# Output of a DFT surrogate for real and hypothetical materials (not simulated directly)

[ML-hybrid DFT (HSE06)] Ca4FeBi3O10 [P4/m]: volume = 15 Å³ per atom
[ML-r²SCAN + spin-orbit coupling] CaTeO3 [P21]: CB spin-splitting coefficient α = 0.129 eV Å
[ML-DFT (r2SCAN)] CeAu3Al7 [R-3c]: hyperbolic bandwidth = 0.00 eV
[ML-DFT (r2SCAN)] ordered Ga0.5Sc0.5N [P3m1]: sub-bandgap reflectance = 0.20
[ML-r²SCAN+rVV10] Ga(010)/MoO2(100) interface: vertical distance across the interface = 1.6 Å
[ML-DFT (r2SCAN)] ordered Na0.5Li0.5Ta0.5Nb0.5H2O4 [P21]: optical refractive index = 1.8
[ML-r²SCAN+rVV10] HgCd2SeTe2 [Cmc21]: mean vibrational frequency = 100 1/cm
[ML-DFT (r2SCAN)] LaBiV2O8 [I-4m2]: absolute hydrostatic piezoelectric constant d_h = 0.1 pC/N
[ML-r²SCAN+U] La2MnCd2O7 [P-421m], at 300 K: median mean free path Λ of thermal energy carriers = 22 nm
[ML-DFT (r2SCAN)] La2CoIr3Ge4 [P4mm]: volume-normalised absorption cross-section of a small spherical particle in water over 400–700 nm = 17 μm²/μm³
[ML-r²SCAN+rVV10] Hg3TeSe2 [Pnma]: estimated minimum direct energy gap = 0.1 eV
[ML-r²SCAN + spin-orbit coupling] Cu2FeAlS4 [I-4]: spin-splitting energy ΔE (CB) = 0 meV
[ML-r²SCAN+U+rVV10] Ge2MoF8 [P-1]: mean vibrational frequency = 260 1/cm
[ML-DFT (r2SCAN)] La3Y4In4 [Immm]: ρ_0 × λ = 41 ×10⁻¹⁶ Ω m²
[ML-r²SCAN+rVV10 shifted to the HSE06 gap] NaLiSnO2 [C2/m]: static index of refraction (electronic only) = 2.1
[ML-DFT (r2SCAN)] Y2RuPtZn [Imm2]: absorptive part ε_2 of the interband dielectric function averaged from 800 to 2500 nm = 32
[ML-DFT (r2SCAN)] Mg2Sc3Fe2Bi3O2 [Fdd2]: elastic constant C13 = 47 GPa
[ML-r²SCAN with HSE06 band edges] KZn4(BO3)3 [Ama2], Y on K's site, in the growth that favours it most (remark: further charges may be stable): formation energy E_f of the defect with charge 0 for a Fermi level at the top of the valence band = 4.0 eV
[ML-r²SCAN+U] Y2CoPO6 [P-1]: estimated minimum direct energy gap = 2.8 eV
[ML-DFT (r2SCAN)] ordered YIn0.8Al0.2 [P4/mmm]: electrical resistivity times electron mean free path (ρ·λ) for transport along the best axis = 22 ×10⁻¹⁶ Ω m²
[ML-DFT (r2SCAN)] SrZn2MoN4 [Ama2]: r²SCAN bandgap excluding SOC = 2.0 eV
[ML-r²SCAN+rVV10 shifted to the HSE06 gap] Sc2MnSe4 [Fd-3m]: index of refraction at 589 nm = 3.0
[ML-r²SCAN+rVV10] BeHBr [Cmc21]: volume = 16 Å³ per atom
[ML-DFT (r2SCAN)] TiNiIr [P63/mmc]: unscreened Drude ħω_p = 4.2 eV